Surrogate-model predictions

1. Fd-3m MgCu2(100) on Im-3m Na(111): estimated r²SCAN+rVV10 work of separation 1.3 J/m²
2. cubic MgAg(111) on top of trigonal CaZn2P2(10-11): estimated r²SCAN+rVV10 (remark: this method failed a lab check: work of separation) work of separation 1.2 J/m²
3. tetragonal Sn(101) on top of hexagonal Mg(10-10): estimated r²SCAN+rVV10 work of separation 1.3 J/m²
4. cubic RbH(110) on top of orthorhombic NiFe2O4(100) [spinel (110)]: estimated r²SCAN+rVV10 work of separation 1.1 J/m²
5. cubic LaMg(110) on top of cubic Ta(110): estimated r²SCAN+rVV10 work of separation 2.6 J/m²
6. cubic TiTc(110) on top of TiO2(110) [P42/mnm]: estimated r²SCAN+rVV10 (remark: this method failed a lab check: work of separation) work of separation 2.3 J/m²
7. orthorhombic TiGe2(001) on top of hexagonal Ti2AlC(0001): estimated r²SCAN+rVV10 work of separation 4.1 J/m²
8. Fm-3m TbTe(100) on Fm-3m Pd(111): estimated r²SCAN+rVV10 work of separation 2.8 J/m²
9. cubic ScPt(111) on top of cubic HoRh(100): estimated r²SCAN+rVV10 work of separation 3.8 J/m²
10. P63/mmc Ru(10-11) on P42/mnm GeO2(100): estimated r²SCAN+rVV10 (remark: this method failed a lab check: work of separation) work of separation 1.5 J/m²
11. Pm-3m TbZn(100) on Cmcm CrB(021): estimated r²SCAN+rVV10 work of separation 4.4 J/m²
12. cubic LaH2(110) on top of orthorhombic Sr3GeO(100): estimated r²SCAN+rVV10 (remark: this method failed a lab check: work of separation) work of separation 1.1 J/m²